Output of a DFT surrogate for real and hypothetical materials.

ML-r2SCAN+rVV10 predicts that C₁₆H₁₂Mo₂O₄PbS (P1̄, #2) has a cohesive energy Ec including the spin-orbit interaction of 5.24 eV/atom.

ML-r2SCAN gives InNi₂Sb (Pmmn, #59) a cohesive energy Ec including the spin-orbit interaction of 3.72 eV/atom.

ML-r2SCAN gives Nb₆As₂P₃Te (C2/m, #12) a cohesive energy Ec including the spin-orbit interaction of 5.51 eV/atom.

ML-r2SCAN+rVV10 predicts that SrYAuSe3 (Cmcm) has a cohesive energy Ec including the spin-orbit interaction of 4.68 eV/atom.

ML-r2SCAN predicts that SnCoMn₂ (Imm2, #44) has a cohesive energy Ec including the spin-orbit interaction of 3.60 eV/atom.

ML-r2SCAN+rVV10 predicts that C12H12BrP (C2/m) has a cohesive energy Ec including the spin-orbit interaction of 4.87 eV/atom.

ML-r2SCAN gives Na2PdTeO6 (P-31c) a cohesive energy Ec including the spin-orbit interaction of 3.82 eV/atom.

ML-r2SCAN predicts that La2Ir4Ge3Sn (P-4m2) has a cohesive energy Ec including the spin-orbit interaction of 5.57 eV/atom.

ML-r2SCAN predicts that Cd2Pd3O8 (R-3m) has a cohesive energy Ec including the spin-orbit interaction of 3.66 eV/atom.

ML-r2SCAN+rVV10 gives Ce₅SrSb₆ (P2/m, #10) a cohesive energy Ec including the spin-orbit interaction of 4.54 eV/atom.

ML-r2SCAN gives Al₅CuTi₂ (Pbam, #55) a cohesive energy Ec including the spin-orbit interaction of 4.34 eV/atom.

ML-r2SCAN predicts that AgTi₆P₂ (P6̄2m, #189) has a cohesive energy Ec including the spin-orbit interaction of 4.83 eV/atom.

ML-r2SCAN gives Cs4Ca2PbSn (Amm2) a cohesive energy Ec including the spin-orbit interaction of 1.89 eV/atom.

ML-r2SCAN predicts that Zn₂Pt₃Y (P6/mmm, #191) has a cohesive energy Ec including the spin-orbit interaction of 4.61 eV/atom.

ML-r2SCAN predicts that Sc₅Al₂Si₃Pt₅ (I4₁/amd, #141) has a cohesive energy Ec including the spin-orbit interaction of 5.66 eV/atom.

ML-r2SCAN+rVV10 predicts that C₁₀H₁₇N₃InS₂ (P1̄, #2) has a cohesive energy Ec including the spin-orbit interaction of 4.38 eV/atom.

ML-r2SCAN predicts that Ir₂La₄In (Ima2, #46) has a cohesive energy Ec including the spin-orbit interaction of 5.05 eV/atom.

ML-r2SCAN predicts that Ta9V9Ge8Ir10Pt2 (P3m1) has a cohesive energy Ec including the spin-orbit interaction of 6.29 eV/atom.

ML-r2SCAN gives Cd₂BiO₄ (I4₁/a, #88) a cohesive energy Ec including the spin-orbit interaction of 3.23 eV/atom.

ML-r2SCAN gives Pt₇FeSb₂ (I4/mmm, #139) a cohesive energy Ec including the spin-orbit interaction of 4.83 eV/atom.

ML-r2SCAN predicts that K₈Be₂H₈PbO₁₂ (R3̄, #148) has a cohesive energy Ec including the spin-orbit interaction of 3.72 eV/atom.

ML-r2SCAN predicts that CaZn₂B₂O₆ (Pccn, #56) has a cohesive energy Ec including the spin-orbit interaction of 5.55 eV/atom.

ML-r2SCAN predicts that PtAg₂O₂ (Immm, #71) has a cohesive energy Ec including the spin-orbit interaction of 3.63 eV/atom.

ML-r2SCAN predicts that Pt₁₃Co₃ (Amm2, #38) has a cohesive energy Ec including the spin-orbit interaction of 5.11 eV/atom.